Within ML-r2SCAN, Pt2AlNi6 [C222] is found to have a rms Fermi velocity of 3.2 ×10⁵ m/s.
Within ML-r2SCAN+rVV10 shifted to the HSE06 gap, Fr2NaEuCl6 [#225] is found to have an estimated onset above band gap of 0.07 eV.